Surrogate-model predictions

1. theta-Al2O3, copper-tin pair (Cu_Al–Sn_Al): ML-estimated DFT-HSE06 (remark: shallow levels aren't counted) transition level ε(+1/0) measured from the VBM 1.05 eV